Estimated by a model fitted to DFT

| formula | space group | case | theory | result |
|---|---|---|---|---|
| wurtzite GaN | P63mc | Ga_i defect and the N interstitial side by side | ML-HSE06 | neutral-state association energy 3.03 eV |
| polar orthorhombic HfO2 | - | S atom occupying an O site beside C replacing an O atom | ML-HSE06 | energy released by the reaction C_O(+6) + S_O(+2) → C_O–S_O(+8) -0.92 eV |
| zinc-blende GaSb | F-43m | single Be atom replacing Ga and Zr at a site normally held by Ga on neighbouring sites | ML-predicted HSE06 | charge-conserving binding energy for Be_Ga(-1) + Zr_Ga(+1) → Be_Ga–Zr_Ga(0) 0.26 eV |
| β-Ga2O3 | - | K at an interstitial site adjacent to the Hf-on-Ga substitution | ML-predicted HSE06 | binding energy of the pair in charge state +2 -0.34 eV |
| alpha-quartz SiO2 | P3221 | complex of Ge on the Si site and Se at an O site | ML-estimated HSE06 | reaction energy gain for Ge_Si(-1) + Se_O(0) → Ge_Si–Se_O(-1) 0.94 eV |
| rhombohedral LaAlO3 | - | nearest-neighbor pair of a tungsten atom occupying an aluminum site and tin in place of one aluminum atom | surrogate HSE06 | binding energy associated with Sn_Al(+1) + W_Al(0) → Sn_Al–W_Al(+1) 0.03 eV |
| α-Al2O3 | R-3c | first-neighbour pair formed by Sn on the Al sublattice and the Be_i defect | estimated HSE06 | complex binding energy for total charge +3 -0.87 eV |
| zinc-blende BAs | - | In_B-Si_B pair | ML-HSE06 | complex binding energy with E_F at the valence band's top -0.1 eV |
| rutile GeO2 | - | complex of Sc on the Ge site and a Na atom at an interstitial site | ML-estimated HSE06 | pair binding energy at total charge 0 0.57 eV |
| bixbyite In2O3 | Ia-3 | interstitial Be atom and the As-on-In substitution on neighbouring sites | ML-estimated HSE06 | binding energy of the +4 complex -0.9 eV |
| Hf0.5Zr0.5O2 in hafnia's polar orthorhombic form, with Hf and Zr in alternate (001) planes | - | substitutional Sr on the Zr site paired with the Be_Zr substitutional defect at nearest-neighbour distance | ML-estimated HSE06 | binding energy (positive if they attract) (Fermi level at mid-gap) -0.03 eV |
| 4H-SiC | - | As on C's site next to Ge on C's site | ML-HSE06 | energy released by the reaction As_C(+1) + Ge_C(0) → As_C–Ge_C(+1) -0.19 eV |
| hexagonal La2O3 | P-3m1 | Sb_La substitutional defect adjacent to Sr occupying one La site | estimated HSE06 | defect-pair binding energy for Sb_La(-2) + Sr_La(-1) → Sb_La–Sr_La(-3) -0.08 eV |
| bulk 2H-WS2 | - | Ta_W-Ni_i pair | ML-predicted HSE06 | binding energy, neutral complex from neutral partners 1.25 eV |
| ZnTe | F-43m | single Sc atom replacing Zn next to Lu at a site normally held by Zn | ML-predicted HSE06 | fixed-charge binding energy (q = 0) 0.47 eV |
| anatase TiO2 | I41/amd | Al_Ti-Sr_Ti complex | ML-estimated HSE06 | pair binding energy at total charge -1 0.76 eV |